ML-r2SCAN+U gives K4CuTeO6 (P-1) a max. atomic moment of 0.67 μ_B.
ML-r²SCAN gives La3Bi5O12 (I-43m) a mdh* of 12.8 m_0.
ML-GW (G₀W₀@r2SCAN) predicts that Ca3Zn3In2Te9 (C2) has an estimated smallest same-k valence-to-conduction gap with SOC of 2.42 eV.
ML-r2SCAN+U predicts that ZrMoP2O8 (C2/c) has a Weiss temperature of -25 K.